Crystal & Space group & Case & Functional & Remark & Transition level above valence band (+1/0) [eV] \\
\hline
ThTiO4 & I41/a & Al on Ti's site & ML-r2SCAN with HSE06 band edges & further charges may be stable & 0.88 \\
SrZr2O5 & Fddd & La on Sr's site & ML-r2SCAN with HSE06 band edges & further charges may be stable & 4.88 \\
trigonal hafnium molybdate & P$\bar{3}$1c, no. 163 & Ta substitutional on Hf & ML-HSE06 hybrid DFT & further charges may be stable & 3.74 \\
HfSn3O8 & Pmma & interstitial Sn & ML-r2SCAN with HSE06 band edges & further charges may be stable & 3.24 \\
monoclinic Ba$_3$NF$_3$ & P2$_1$/m, no. 11 & C substitutional on N & ML-DD-RSH-CAM & further charges may be stable & 1.77 \\
Mg2CdSe3 & Cc & Ni on Cd's site & ML-r2SCAN+rVV10 with HSE06 band edges & further charges may be stable & 0.43 \\
rhombohedral ZnGa$_4$As$_4$S & R3m, no. 160 & vanadium substitutional on Zn & ML-r2SCAN with HSE06 band edges & further charges may be stable & 0.41 \\
rhombohedral ordered BeTe$_{0.2}$S$_{0.8}$ & R3m, no. 160 & S antisite on the Be site & ML-r2SCAN+rVV10 with HSE06 band edges & further charges may be stable & 0.12 \\
orthorhombic NiGe$_2$O$_5$ & Cmcm, no. 63 & H in an interstitial position & ML-r2SCAN with HSE06 band edges & further charges may be stable & 3.49 \\
triclinic C$_{10}$H$_{12}$ClNO & P$\bar{1}$, no. 2 & C interstitial & ML-DD-RSH-CAM & further charges may be stable & 2.39 \\
K2UF8 & I4/mmm & F vacancy & ML-DD-RSH-CAM & further charges may be stable & 5.00 \\
tetragonal ZnGa$_2$GeN$_4$ & I$\bar{4}$2m, no. 121 & As substitutional on Ge & ML-r2SCAN with HSE06 band edges & further charges may be stable & 2.95 \\